Estimated by a model fitted to DFT

[surrogate r2SCAN+rVV10] film of V(110) on B-ended TiB2(0001) (remark: this method has passed no lab check, and failed one on pairs that react): work of separation = 7.15 J/m²
[surrogate r2SCAN+rVV10] V6Si5(011) grown on Ti3B4(001): work of separation = 3.61 J/m²